{"formula": "NaC6O2Br4", "sg": "P21/c", "xc": "ML-r2SCAN+rVV10", "hole effective mass mh* [mₑ]": 4.0}
{"formula": "MnTa2O6", "sg": "C2221", "case": "neutral O vacancy, O-rich", "xc": "ML-HSE06", "defect formation energy [eV]": 5.97}
{"formula": "LaSc3Ti2TlBi2O3", "sg": "P31m", "xc": "ML-r2SCAN", "E_f [eV per atom]": -1.81}
{"formula": "hexagonal molybdenum disulfide (0001)/rhombohedral antimony triiodide (0001)", "xc": "ML-r2SCAN+rVV10 with HSE06 band edges", "valence band offset of MoS₂ with respect to SbI₃ [eV]": 0.50}
{"formula": "BaInGaSe₄", "sg": "P4/nbm", "xc": "ML-r2SCAN+rVV10", "hole effective mass mh* [mₑ]": 1.01}
{"formula": "Hf₄CN", "sg": "Cmmm", "case": "(001) face", "xc": "ML-r2SCAN", "adsorption energy of CO calculated with the r²SCAN functional [eV]": -3.68}
{"formula": "Sn", "sg": "I4₁/amd", "case": "single tungsten impurity atom", "xc": "ML-r2SCAN", "ΔH_sol (elemental solute reference) [eV]": 3.08}
{"formula": "amorphous S32Si32Se36", "xc": "ML-r2SCAN", "remark": "a learned potential made the glass", "static relative permittivity": 5.31}
{"formula": "AlRhP", "sg": "Pnma", "xc": "ML-r2SCAN, quasi-harmonic to first order", "r²SCAN orientation-averaged coefficient of linear thermal expansion at 300 K [ppm/°C]": 9.7}
{"formula": "Sr₂La₂MgRuO₈", "sg": "P-1", "xc": "ML-r2SCAN+rVV10", "G [GPa]": 68}
{"formula": "amorphous Al₂Ba₂O₅ on a 4H-SiC substrate", "xc": "ML-r2SCAN with hybrid band edges", "remark": "a learned potential made the glass; this method failed a lab check", "conduction band offset of Al₂Ba₂O₅ with respect to 4H-SiC [eV]": 0.68}
{"formula": "BeZnSiGePd", "sg": "C2/m", "xc": "ML-r2SCAN", "plasma energy [eV]": 4.72}
{"formula": "cobalt disilicide (111)/ML phosphorene junction", "xc": "ML-r2SCAN+rVV10", "work of adhesion W_adh for rigid separation [J/m²]": 1.28}
{"formula": "MgIn₂Se₂S₂", "sg": "P2/c", "case": "antisite selenium on the sulfur sublattice", "xc": "ML-r2SCAN+rVV10 with HSE06 band edges", "remark": "further charges may be stable", "donor level (+1/0) above Ev [eV]": 0.17}
{"formula": "Mg₂ZnBeTe₄", "sg": "Pmn2₁", "xc": "ML-r2SCAN", "direction-averaged phonon thermal conductivity of the isotopically pure crystal at 300 K from the Boltzmann transport equation with r2SCAN [W/(m·K)]": 9.9}
{"formula": "CuSnS₂", "sg": "I-42d", "xc": "ML-HSE06", "estimated bandgap [eV]": 0.00}
{"formula": "Na2W2O7", "sg": "Cmce", "xc": "ML-G0W0 with spin-orbit coupling", "estimated bandgap [eV]": 6.35}
{"formula": "Ca₃Sn₁₁", "sg": "Immm", "case": "(013) face", "xc": "ML-r2SCAN", "vacuum work function [eV]": 3.82}
{"formula": "MnPt", "sg": "Pmma", "case": "(001) surface", "xc": "ML-r2SCAN", "γ_surf [J/m²]": 1.87}
{"formula": "P-4m2 Si3Ge(112) [diamond structure (110)] on Pca21 HfO2(210)", "xc": "ML-r2SCAN+rVV10", "remark": "this method failed a lab check", "work of separation [J/m²]": 1.65}
{"formula": "ordered YHf₀.₂₅Zr₀.₇₅MgN₃", "sg": "Imm2", "xc": "ML-HSE06", "high-frequency dielectric constant ε∞": 7.25}
{"formula": "Cu₂Mo₄O₁₃", "sg": "P-1", "xc": "ML-r2SCANh", "remark": "without LO-TO splitting", "highest-frequency Γ mode without LO–TO splitting [cm^-1]": 972}
{"formula": "fcc Pd", "case": "single vanadium impurity atom", "xc": "ML-r2SCAN", "ΔH_sol (elemental solute reference) [eV]": -1.54}
{"formula": "Be7Al4Cu3GeSb3Te12", "sg": "P-421m", "case": "(100) surface", "xc": "ML-r2SCAN", "γ_surf [J/m²]": 0.54}